Estimated by a model fitted to DFT

ML-r2SCAN gives K diffusing interstitially in InP (singly positive) a migration barrier of 1.18 eV. surrogate HSE06 predicts that F on N's site next to interstitial N in wurtzite GaN (P63mc) (remark: shallow levels aren't counted) has a charge-state transition level (+/2+) under the CBM of 2.88 eV. ML-predicted HSE06 gives the Ge(Zr)-C(Zr) complex in monoclinic ZrO2 (P21/c) a binding energy Eb (EF = Ev + Eg/2, positive = bound) of 0.79 eV. surrogate r2SCAN predicts that Mo diffusing interstitially in ZnO (triply positive) has a migration barrier of 1.26 eV. ML-predicted HSE06 gives P on Si's site next to Zn on Si's site in beta-Si3N4 (P63/m) a binding energy Eb (P(Si)^+ + Zn(Si)^2- -> (P(Si)-Zn(Si))^-, positive = bound) of 1.48 eV. ML-predicted HSE06 gives the H(i)-Sn(W) complex in 2H-WSe2 a binding energy Eb (EF = Ev + Eg/2, positive = bound) of 1.12 eV. estimated r2SCAN gives the Ni–vacancy pair moving on the Ta sublattice in rocksalt TaC a migration barrier of 4.15 eV. ML-predicted HSE06 gives the Ni(i)-Ni(Ga) complex in monoclinic Ga2O3 a binding energy Eb (Ni(Ga)^0 + Ni(i)^2+ -> (Ni(Ga)-Ni(i))^2+, positive = bound) of 0.39 eV. ML-predicted HSE06 gives B incorporated on the Zn sublattice paired with Ti incorporated on the Zn sublattice in zinc-blende ZnS (F-43m, no. 216) (remark: shallow levels aren't counted) a charge-state transition level (2+/3+) referenced to the VBM of 0.97 eV. ML-HSE06 gives the K(Hf)-Al(Hf) complex in HfO2 (Pca21) a binding energy Eb (Al(Hf)^0 + K(Hf)^0 -> (Al(Hf)-K(Hf))^0, positive = bound) of 1.86 eV. ML-predicted HSE06 predicts that the Zn(La)-Re(Al) complex in rhombohedral LaAlO3 has a binding energy Eb (Re(Al)^- + Zn(La)^- -> (Re(Al)-Zn(La))^2-, positive = bound) of 0.41 eV. ML-predicted HSE06 predicts that the V(Hf)-Zn(Hf) complex in HfZrO4 (Pc) (an ordered alloy) has a binding energy Eb (Zn(Hf)^2- + V(Hf)^2- -> (Zn(Hf)-V(Hf))^4-, positive = bound) of 0.11 eV. estimated HSE06 predicts that the Li(Ga)-Ag(In) complex in InGaZnO4 (P2/m) (an ordered alloy) (remark: shallow levels aren't counted) has a charge-state transition level (-/0) referenced to the VBM of 0.93 eV. estimated HSE06 predicts that the S(O)-Ge(In) complex in cubic In2O3 has a binding energy Eb (Ge(In)^+ + S(O)^6+ -> (Ge(In)-S(O))^7+, positive = bound) of -1.13 eV. ML-HSE06 predicts that the Na(i)-As(Ga) complex in GaAs (remark: shallow levels aren't counted) has a charge-state transition level (+/2+) referenced to the VBM of 0.26 eV. ML-estimated HSE06 gives the Ga(C)-Be(C) complex in 4H-SiC (P63mc) a binding energy Eb (Be(C)^2- + Ga(C)^- -> (Be(C)-Ga(C))^3-, positive = bound) of -0.94 eV. estimated HSE06 gives the W(Zn)-In(Zn) complex in ZnSe (remark: shallow levels aren't counted) a charge-state transition level (0/+) referenced to the VBM of 2.02 eV. surrogate HSE06 predicts that Si on C's site next to interstitial Mn in C (Fd-3m) (remark: shallow levels aren't counted) has a charge-state transition level (+/2+) referenced to the VBM of 1.77 eV. ML-HSE06 gives interstitial Be next to interstitial Ni in rutile SnO2 (P42/mnm) a binding energy Eb (Be(i)^2+ + Ni(i)^+ -> (Be(i)-Ni(i))^3+, positive = bound) of -0.74 eV. ML-estimated HSE06 gives the Si(i)-Si(i) complex in Si a binding energy Eb (EF = Ev + Eg/2, positive = bound) of 3.29 eV. estimated HSE06 predicts that Nb on Si's site next to interstitial N in α-quartz SiO2 (P3221) has a binding energy Eb (Nb(Si)^+ + N(i)^- -> (Nb(Si)-N(i))^0, positive = bound) of 2.71 eV. ML-predicted HSE06 predicts that the P(Si)-Mg(Si) complex in hafnon (HfSiO4) has a binding energy Eb (neutral defects, positive = bound) of 5.77 eV. surrogate HSE06 gives the Au–vacancy pair moving on the Ge sublattice in Ge (singly positive) a migration barrier of 0.92 eV. surrogate HSE06 predicts that Ag on Ge's site next to interstitial O in zinc-blende SiGe (F-43m) (an ordered alloy) has a binding energy Eb (Ag(Ge)^- + O(i)^0 -> (Ag(Ge)-O(i))^-, positive = bound) of 0.55 eV.